Machine-learning estimates, not calculations

Task: estimate the ML-estimated r²SCAN+rVV10 result for ZrB12(110) covered by VN(100).
Answer: interface separation energy 2.38 J m⁻²